formula & method & free energy of grain boundary segregation [eV] \\
\hline
C solute in Pt at 650 K & ML-r²SCAN & -0.3 \\